Approximate values from a learned model for materials that may not exist:

With ML-r2SCAN meta-GGA, we obtain for SrIrO3 (Cmcm) a bulk modulus under hydrostatic loading of 173 GPa.
With ML-r2SCAN meta-GGA, we obtain for monoclinic Pt$_{5}$B$_{2}$ (C2/c, #15) a bulk modulus under hydrostatic loading of 234 GPa.
Calculations on rhombohedral LiLaS$_{2}$ (R$\bar{3}$m, #166) with ML-r2SCAN+rVV10 yield a bulk modulus under hydrostatic loading of 45 GPa.
Calculations on BaSr4La4TcAg2 (R3) with ML-r2SCAN meta-GGA yield a bulk modulus under hydrostatic loading of 22 GPa.
Calculations on orthorhombic BaAg$_{5}$Ga$_{2}$ (Immm, #71) with ML-r2SCAN meta-GGA yield a bulk modulus under hydrostatic loading of 61 GPa.
Calculations on hexagonal ZrTaZnO (P6$_{3}$mc, #186) with ML-r2SCAN meta-GGA yield a bulk modulus under hydrostatic loading of 171 GPa.
With ML-r2SCAN meta-GGA, we obtain for TiRh3Al2 (Cmme) a bulk modulus under hydrostatic loading of 214 GPa.
Calculations on orthorhombic Ca$_{5}$Mg$_{2}$ (Ibam, #72) with ML-r2SCAN meta-GGA yield a bulk modulus under hydrostatic loading of 21 GPa.
Calculations on monoclinic Sb$_{4}$PTeSe$_{2}$ (P2/m, #10) with ML-r2SCAN+rVV10 yield a bulk modulus under hydrostatic loading of 42 GPa.
Calculations on cubic Ba$_{4}$CaTa$_{3}$O$_{12}$ (Im$\bar{3}$m, #229) with ML-r2SCAN meta-GGA yield a bulk modulus under hydrostatic loading of 152 GPa.
With ML-r2SCAN meta-GGA, we obtain for cubic K$_{3}$Li$_{2}$Nb$_{2}$SbO$_{9}$ (I$\bar{4}$3m, #217) a bulk modulus under hydrostatic loading of 55 GPa.
With ML-r2SCAN meta-GGA, we obtain for monoclinic Pr$_{2}$NiGe$_{2}$ (C2/m, #12) a bulk modulus under hydrostatic loading of 81 GPa.
With ML-r2SCAN meta-GGA, we obtain for hexagonal SrAg$_{2}$Ge$_{3}$ (P6/mmm, #191) a bulk modulus under hydrostatic loading of 64 GPa.
Calculations on tetragonal BaSr$_{5}$YNb$_{2}$GaO$_{14}$ (P4$_{2}$/n, #86) with ML-r2SCAN meta-GGA yield a bulk modulus under hydrostatic loading of 138 GPa.
With ML-r2SCAN meta-GGA, we obtain for orthorhombic Mn$_{2}$CrP$_{4}$ (Imma, #74) a bulk modulus under hydrostatic loading of 92 GPa.
Calculations on monoclinic Co$_{2}$Pt$_{2}$Rh (C2/m, #12) with ML-r2SCAN meta-GGA yield a bulk modulus under hydrostatic loading of 231 GPa.
With ML-r2SCAN+rVV10, we obtain for monoclinic Ag$_{2}$CdSiTeSe$_{3}$ (Cm, #8) a bulk modulus under hydrostatic loading of 50 GPa.
With ML-r2SCAN meta-GGA, we obtain for trigonal LaInTeO$_{6}$ (P312, #149) a bulk modulus under hydrostatic loading of 129 GPa.
Calculations on triclinic Li$_{3}$GaMo$_{2}$O$_{6}$(AsO$_{4}$)$_{2}$ (P$\bar{1}$, #2) with ML-r2SCAN meta-GGA yield a bulk modulus under hydrostatic loading of 79 GPa.
With ML-r2SCAN+U, we obtain for monoclinic Y$_{2}$BiRhO$_{6}$ (P2$_{1}$/c, #14) a bulk modulus under hydrostatic loading of 158 GPa.
With ML-r2SCAN+rVV10, we obtain for Sr3AsN (P63/mmc) a bulk modulus under hydrostatic loading of 43 GPa.
With ML-r2SCAN meta-GGA, we obtain for orthorhombic ScHfSiGe$_{3}$ (Amm2, #38) a bulk modulus under hydrostatic loading of 106 GPa.
With ML-r2SCAN meta-GGA, we obtain for CrRe2O8 (P-3m1) a bulk modulus under hydrostatic loading of 25 GPa.
With ML-r2SCAN meta-GGA, we obtain for Sc6Pt5 (Immm) a bulk modulus under hydrostatic loading of 128 GPa.